orthorhombic PtF4(100)/cubic InSb(111)A junction by ML-r²SCAN+rVV10 with HSE06 band edges → barrier height for holes going from PtF4 to InSb -1.87 eV
P42/mnm TiO2(110) on Fd-3m Ge(111) by ML-r²SCAN+rVV10 with HSE06 band edges → barrier height for holes going from TiO2 to Ge -2.78 eV